formula & space group & functional & remark & result \\
\hline
monoclinic Sr$_3$Mg$_9$Cu$_{10}$Pt$_3$ & #12 & ML-DFT (r2SCAN) & - & imaginary dielectric function ε$_2$ (interband only) at 0.75 eV 67 \\
orthorhombic Sr$_6$Cd$_3$Sb$_6$Te$_6$P$_4$ & #43 & ML-r2SCAN+rVV10 shifted to the HSE06 gap & - & optical anisotropy Δn in the long-wavelength limit 0.4 \\
monoclinic La$_3$BaIr$_2$ & #12 & ML-DFT (r2SCAN) & - & net magnetization 0.02 T \\
tetragonal Cs$_2$CaPdCl$_6$ & #139 & ML-r2SCAN+rVV10 & - & phonon cutoff frequency 360 1/cm \\
rhombohedral ZrMn$_2$Fe$_3$ & #160 & ML-DFT (r2SCAN) & probably metallic, and in good metals electrons carry most of the heat & minimum phonon thermal conductivity 1.1 W m-1 K-1 \\
orthorhombic Gd$_2$SnO & #62 & ML-DFT (r2SCAN) & - & D(E$_F$) 0.25 per eV per atom \\
triclinic TlAl(VO$_4$)(OH) & #2 & ML-DFT (r2SCAN) & - & infrared intensity sum 8595 km/mol \\
Sr3NbO6 & R-3 & ML-DFT (r2SCAN) & - & ν 0.36 \\